(1 1 1) monoclinic K2CAsPO7 surface [P21/m, No. 11] by ML-r²SCAN+D4 -> ionisation energy 5.83 eV
(0001) rhombohedral PrIrH6 surface [R-3m, No. 166] by ML-DFT (r2SCAN) (remark: 4f levels left out) -> ionisation energy 5.34 eV
(1 0 0) cubic W2SnO8 surface [Fd-3m, No. 227] by ML-DFT (r2SCAN) -> ionisation energy 8.30 eV
(01-12) α-SrUO4 surface by ML-r²SCAN+rVV10 -> ionisation energy 6.46 eV
(1 1 0) tetragonal Ag2HgHfS4 surface [I-42m, No. 121] by ML-DFT (r2SCAN) -> ionisation energy 6.14 eV
KLiBaF4 [Cmcm], (010) surface by ML-DFT (r2SCAN) -> ionisation energy 6.93 eV
(1 2 1) orthorhombic SrBe4O5 surface [Pnna, No. 52] by ML-r²SCAN+rVV10 -> ionisation energy 5.56 eV
Cs2Zn3SiP4 [Ibam], (001) surface by ML-DFT (r2SCAN) -> ionisation energy 1.38 eV
(1 1 0) tetragonal NaGaTe2 surface [I-42d, No. 122] by ML-r²SCAN+rVV10 -> ionisation energy 5.44 eV
Cs4Cd7BiSb17 [Pbca], (010) surface by ML-DFT (r2SCAN) -> ionisation energy 3.64 eV
Cu2CdSiTe4 [I-42m], (001) surface by ML-DFT (r2SCAN) -> ionisation energy 4.80 eV
(1 0 0) monoclinic MgZnNi4O8 surface [C2/m, No. 12] by ML-DFT (r2SCAN) -> ionisation energy 5.45 eV
(1 3 1) monoclinic Sr5CdO6 surface [C2/m, No. 12] by ML-DFT (r2SCAN) -> ionisation energy 3.86 eV
(0001) rhombohedral Na2Ca5F12 surface [R-3m, No. 166] by ML-r²SCAN+rVV10 -> ionisation energy 7.50 eV
BaIn2O4 [Pnma], (102) surface by ML-DFT (r2SCAN) -> ionisation energy 4.79 eV
NaBiTi2O2F8 [P1], (12-2) surface by ML-DFT (r2SCAN) -> ionisation energy 8.45 eV
(01-12) rhombohedral Y2Te3 surface [R-3c, No. 167] by ML-DFT (r2SCAN) -> ionisation energy 5.47 eV
(1 0 0) orthorhombic Bi2Se2S surface [Pnma, No. 62] by ML-r²SCAN+rVV10 -> ionisation energy 5.54 eV
(11-20) rhombohedral Mg3As2 surface [R-3c, No. 167] by ML-DFT (r2SCAN) -> ionisation energy 4.59 eV
K2Pa3P3N8O4 [P-1], (01-1) surface by ML-r²SCAN+rVV10 -> ionisation energy 4.32 eV
(1 0 1) orthorhombic CdZrSnS4 surface [Imma, No. 74] by ML-r²SCAN+rVV10 -> ionisation energy 4.51 eV
(0001) rhombohedral Si2ON2 surface [R-3m, No. 166] by ML-DFT (r2SCAN) -> ionisation energy 7.76 eV
(0001) rhombohedral Rb4YAc3O8 surface [R-3m, No. 166] by ML-DFT (r2SCAN) -> ionisation energy 1.59 eV
(1 0 -1) monoclinic SmMn2MoSi2O10 surface [C2, No. 5] by ML-DFT (r2SCAN) (remark: 4f levels left out) -> ionisation energy 5.15 eV